Approximate values: calculated results with some random noise added.

For Ga solute in Ag at 900 K, we find the approximate r2SCAN ΔG_seg (bulk → GB) to be -0.15 eV.
We consider Au solute in Ni at 400 K, for which the approximate r2SCAN ΔG_seg (bulk → GB) is -0.7 eV.
Question: For La solute in Al at 400 K, what is the ΔG_seg (bulk → GB) in approximate r2SCAN? Answer: about -1.9 eV.
Approximate r2SCAN | Ba in Ta at 700 K | ΔG_seg (bulk → GB) | about -1.53 eV
